Neural-network predictions (not calculations).

Within ML-r2SCAN with HSE06 band edges, K on Ba's site in BaBi2B4O10 (P21/c) (remark: further charges may be stable) is found to have a (−/0) level relative to the valence band maximum of 0.91 eV.
Within ML-r2SCAN+rVV10 with HSE06 band edges, a Se(As) center in ZnAs2 (No. 98) (remark: further charges may be stable) is found to have a (0/+) level relative to the valence band maximum of 1.05 eV.
Within ML-r2SCAN+rVV10 with HSE06 band edges, Al on Ti's site in K2LiTiAs2 (Ibam) (remark: further charges may be stable) is found to have a (0/+) level relative to the valence band maximum of 0.44 eV.
Within ML-r2SCAN+rVV10 with HSE06 band edges, a Si(N) center in C8H8Cu2N8 (No. 14) (remark: further charges may be stable) is found to have a (0/+) level relative to the valence band maximum of 0.95 eV.